Estimates, from a fitted model

# ML-estimated formation enthalpy [eV/atom]; ML-estimated Debye temperature θ_D [K]
Cu1.691Tl0.089Se is -0.18 210
Pb2Co is 0.16 179
Zr5B6 is -0.9 661
Sn3Cu5 is -0.05 289
ZrCdF6 is -3.4 257
CoAu is 0.10 249
LaScP2 is -1.7 390
Pd6Co7 is -0.03 367
Tb3As (space group Pm-3m, #221) is -0.8 211
BaCO2 is -2.2 249
InSr2 (space group Pnma, #62) is -0.38 170
AlMnO2 is -2.7 652
Al2CaCl8 is -2.1 196
Yb3Ge2F17 is -3.5 316
MgH8Br2O4 is -1.3 299
PtC is 0.29 319
Rh2ZrO5 is -2.0 478
GaClO is -1.9 280
Cr6Fe4SO16 is -2.0 551
Rb2HgCl4 (space group I4/mmm) is -1.6 120
SmO2 is -3.3 418
Ti0.94Al0.06 is -0.07 409
RbH2NO3 is -0.9 220
TbOF is -4.2 405